Estimates, from a fitted model

ML-estimated band gap [electron volts]
Y0.5Gd0.5PdBi | 0.08
Ga4.6683Al0.5187Cu1.222Se7.591 | 1.9
AlAs0.92Sb0.08 | 2.0
AgGaS4Si | 3.4
Ba2SmIn0.7Ga0.3Te5 | 1.3
Ti0.94In0.06O2 | 3.3
CuAl0.5Sb0.5Se2 [I-42d, No. 122] | 1.4
BaCu0.8Mg0.2SF | 3.0
Ga6Te10Ge0.3Sn0.7 | 1.0
Fe0.051Tm0.119ZrSe2 [P-3m1, No. 164] | 0.74
NaMgBS3 | 3.7
BiI0.59Br0.41 | 0.15
Cs2SnAg2S4 | 2.8
Tb2S2.4Se0.6 | 2.4
Ba4GdY3O10 | 4.9
InTe2 [C2/m] | 0.8
Mg2AgInSe4 | 2.1
SnBeZn2O4 | 2.8
GaAs0.99Bi0.01 | 1.3
AlP0.9As0.1 | 2.3
K2CrSeO6 | 2.4
MnV3.2Cr0.8Se8 [F-43m, No. 216] | 0.37
CsTiSbTe5 | 0.55
ZnSc2O2.4Se1.6 | 2.2